Nb6PdSn (space group Cmmm), Sn migration by the interstitial mechanism, path: the easiest | ML-r2SCAN on a learned potential's paths | migration barrier: 0.59 eV
Zn7CdHg4O12 (space group P1, #1), zinc vacancy diffusion, ion charge: 2, path: the easiest | ML-r2SCAN on a learned potential's paths | migration barrier: 1.10 eV